MgAl3SiP5 [P21] by ML-r²SCAN -> r2SCAN high-frequency relative permittivity 7.51
monolayer GaS on Sc(0001) by ML-r2SCAN+rVV10 -> unrelaxed work of separation W_sep 5.98 J m-2
GaSe(0001) (P63/mmc)/cubic BAs(110) stack by ML-r2SCAN+rVV10 with HSE06 band edges -> valence-band edge of GaSe above that of BAs -0.15 eV
orthorhombic perovskite SrNbO3(100) on top of cubic C(111) by ML-r2SCAN+rVV10 (remark: this method failed a lab check) -> interfacial work of separation 4.52 J m-2